Estimated by a model fitted to DFT

crystal & theory & remark & work of separation [J/m²] \\
\hline
Pm-3m RuAl(100) on P6/mmm BaAg5(0001) & ML-estimated r²SCAN+rVV10 & - & 2.96 \\
fcc Co(111)/Sr$_2$NI(10$\bar{1}$4) stack & ML-estimated r²SCAN+rVV10 & this method failed a lab check: work of separation & 0.93 \\
I4/m Ti5Se4(100) on P63mc CdBr2(0001) [4H polytype] & ML-estimated r²SCAN+rVV10 & this method failed a lab check: work of separation & 0.25 \\
hexagonal La(0001)/Cu$_3$Sn(100) stack & ML-estimated r²SCAN+rVV10 & - & 2.34 \\
Ni$_2$In$_3$(10$\bar{1}$0)/ZrH$_2$(101) stack & ML-estimated r²SCAN+rVV10 & - & 2.02 \\
Cs(100)/Gd$_3$BiO$_3$(100) stack & ML-estimated r²SCAN+rVV10 & this method failed a lab check: work of separation & 1.09 \\
interface between Pd(001) and cubic perovskite-type KTaO$_3$(110) & ML-estimated r²SCAN+rVV10 & this method failed a lab check: a work of adhesion's change between two substrates & 1.05 \\
Ho$_2$O$_2$Se(0001)/BiOBr(001) stack & ML-estimated r²SCAN+rVV10 & - & 0.31 \\